{"formula": "Ba4BiLaTi4O15", "sg": "Cmmm", "xc": "ML-DFT (r2SCAN)", "electron effective mass along the c axis [mₑ]": 0.79}
{"formula": "ScFe3Ge", "sg": "Pm-3m", "xc": "ML-DFT (r2SCAN)", "luminous transmittance of a 10 nm thick film [%]": 23.2}
{"formula": "CaF2(111) covered by Pt(111)", "xc": "ML-r2SCAN+rVV10", "remark": "this method failed a lab check", "work of adhesion (capped at twice the metal surface energy) [J m-2]": 0.50}
{"formula": "Nd4As2PN", "sg": "C2/m, no. 12", "xc": "ML-DFT (r2SCAN)", "imaginary part of the dielectric constant due to interband transitions at 1.25 eV": 8.6}
{"formula": "Ba4Ta2O9", "sg": "P-6, no. 174", "xc": "ML-r2SCAN+SOC", "spin splitting of the valence band [meV]": 0.03}
{"formula": "Ca2Co3O8", "sg": "R-3m, no. 166", "xc": "ML-DFT (r2SCAN)", "volume [A^3/atom]": 11.0}
{"formula": "Ba10MoRh3Au4", "sg": "P3, no. 143", "xc": "ML-DFT (r2SCAN)", "33 component of the elastic stiffness tensor in Voigt notation [GPa]": 37}
{"formula": "Ca2Al8Se7S7", "sg": "Cmc21", "xc": "ML-r2SCAN and r2SCAN+rVV10", "refraction index": 2.16}
{"formula": "Zr19C12Te5", "sg": "P-62m, no. 189", "xc": "ML-DFT (r2SCAN)", "cohesive energy of the solid [eV/atom]": 6.84}
{"formula": "Cu9Co3Ga4", "sg": "Pm-3m, no. 221", "xc": "ML-DFT (r2SCAN)", "maximum local magnetic moment [μ_B]": 1.55}
{"formula": "Sr9Ti3Sn3Bi3Ir2Pd25", "sg": "Cm, no. 8", "xc": "ML-DFT (r2SCAN)", "real part of the dielectric constant at a wavelength of 633 nm": -0.9}
{"formula": "Co5Si3Ru10", "sg": "Amm2", "xc": "ML-DFT (r2SCAN)", "cohesive energy of the solid [eV/atom]": 5.68}